Properties predicted by machine learning (not calculations).

We ran ML-HSE06 on AgBBaSe3 in C2/m, No. 12 and found that its estimated band gap is 1.61 eV.